Estimates, from a fitted model

For each compound: ML-estimated energy gap [electronvolts]; ML-estimated Debye characteristic temperature [kelvins]; ML-estimated thermal conductivity [W/m·K]; ML-estimated mean atomic volume [Å³]; ML-estimated bulk modulus [GPa]
ZnSb₁.₉₂As₀.₀₈O₆ = 3.41, 542, 19.8, 11.1, 188
Sr₂GaH₃Si = 1.24, 378, 2.06, 17.4, 42.5
Sb1.98Ni0.02S3 = 1.67, 215, 1.18, 24, 27.2
Rh₀.₆₇Se₁.₈₄O₀.₁₆ = 0.69, 277, 2.28, 18.8, 99
Li₂CaSiS₄ (Pmn2₁, orthorhombic) = 4.25, 367, 2.46, 19.5, 47.0
Se0.02O0.98 = 3.35, 201, 2.12, 14.5, 6.0
CuOPbS₂Sb = 1.39, 203, 0.60, 21, 39.0
cesium rubidium copper bromide (Cs₀.₃Rb₀.₇CuBr₃) = 1.69, 132, 0.494, 30, 14.2
EuAg2SnS4 = 1.87, 189, 0.65, 23, 42.2
ruthenium nickel antimonide (Ru₀.₉₅Ni₀.₀₅Sb₂) = 0.32, 341, 7.0, 21, 116
Fe₂Ag₂Ge₂S₇ = 1.76, 251, 1.02, 21, 48.8
EuV₀.₉₅As₀.₀₅O₄ = 3.24, 390, 4.38, 13.7, 122
cobalt oxide (Co₂O₃) = 1.51, 619, 17.2, 9.0, 236
strontium cobalt selenide (Sr₄CoSe₅) = 1.94, 240, 1.57, 28, 49.1
potassium mercury iodide (K₂Hg₃I₈) = 2.54, 92.7, 0.298, 42, 11.7
lithium mercury tin selenide (Li₂HgSnSe₄) = 1.50, 192, 1.36, 26, 34.9
Hg₃BiAsS₃ = 1.34, 135, 0.461, 25, 31.5
CsCu₄TeS₇ = 1.31, 237, 0.75, 22, 39.5
mercury silver selenide (HgAg₂Se₂) = 0.82, 139, 0.352, 23, 53
Cs₂SeI₆ = 1.30, 103, 0.416, 43, 12.3
silver lithium niobium oxide (Ag₀.₄Li₀.₆NbO₃) = 2.99, 437, 1.65, 11.3, 124
K₂Al₂Te₅Hg = 1.88, 149, 0.501, 33, 19.7
GeS₀.₂Se₀.₈ = 1.25, 229, 1.37, 22, 37.4
K₄Nd₄Sc₂As₄S₂₁ = 2.14, 246, 0.87, 25, 31.8